Estimated by a model fitted to DFT

HfO2 [Pca21], Re substituting for Hf and Cu at an interstitial site side by side by ML-predicted HSE06 (remark: shallow levels aren't counted) => energy of the -1/-2 transition above the valence band top 5.01 eV
Al2O3 [R-3c], Mo(i) with charge +1, corundum by ML-predicted r2SCAN => energy barrier for diffusion (excluding formation) 2.99 eV
4H-SiC, Ga_Si-Zn_C pair by ML-predicted HSE06 (remark: shallow levels aren't counted) => charge transition level (-2/-3) below the conduction band minimum 0.35 eV
B4 ZnO, complex of Zr substituting for Zn and an extra, interstitial Li atom by surrogate HSE06 => charge-neutral pair binding energy -0.95 eV